Surrogate-model predictions

1. alpha-quartz SiO₂ [P3₂21], defect pair of a copper interstitial defect and a nitrogen interstitial defect: ML-DFT-HSE06 (remark: shallow levels aren't counted) transition level above valence band (0/-2) 6.96 eV